Surrogate-model predictions

formula; theory; work of separation [J/m²]
Fd-3m ScNi2(111) on Im-3m W(100); ML-r²SCAN+rVV10; 4.92
Fm-3m Co(111) on R-3c Ti2O3(0001); ML-r²SCAN+rVV10; 2.51